Output of a DFT surrogate

the Y₃Si₅/ZnO(101̄0) contact was studied in ML-r2SCAN, where its interface energy equals -2.96 J/m². Within ML-r2SCAN, the TiCu₂Al/c-BN(110) contact is found to have an interface energy of 3.28 J/m². Within ML-r2SCAN, the V₂AlC/GaSb(110) contact is found to have an interface energy of 0.90 J/m². Within ML-r2SCAN, the Nb₃Pt/Ge(110) contact is found to have an interface energy of 0.67 J/m².